K2Ca2FeSnS6 (Cm, No. 8) was studied in ML-r2SCAN, where its hole mass (along c) equals 9.4 m_e. Within ML-r2SCAN, Cs2Cd3S4 (Ibam, No. 72) is found to have a r2SCAN gap without the coupling of 2.61 eV. Within ML-r2SCAN+rVV10, K4Mg2SiAs4 (P2/m) is found to have a Debye temperature of the mean phonon frequency of 310 K. Within ML-r2SCAN, LiAlMo2S8 (P1, No. 1) is found to have a vibrational free energy (200 K) of 32.4 meV/atom. Within ML-r2SCAN+rVV10, an Al(111) (Fm-3m)/AgInTe2(110) (I-42d) stack is found to have an interface dipole of -0.39 eV. Within ML-r2SCAN+rVV10, SrY2Sb2Te (I4/mmm, No. 139) is found to have a cohesive energy of 4.65 eV/atom. Cs2HgCI2F6 (P2_1/m, No. 11) was studied in ML-HSE06, where its predicted least direct gap equals 3.20 eV. Within ML-r2SCAN+rVV10, TiH2Te2 (C2/m, No. 12) is found to have an interband ε2 (3 eV) of 6.42. LuHfRu2 (Fm-3m, No. 225) was studied in ML-r2SCAN, where its reflectance (650 nm) equals 50.9 %. BaTe3S6 (Cmc2_1, No. 36) was studied in ML-r2SCAN+rVV10 shifted to the HSE06 gap, where its refractive index at 589 nm equals 4.25. C8H5ClN4 (P2_1/c, No. 14) was studied in ML-r2SCAN+rVV10 shifted to the HSE06 gap, where its birefringence at 589 nm equals 0.55. BaAg3Zn2 (P1) was studied in ML-r2SCAN, where its interband ε2 (1.25 eV) equals 32.7.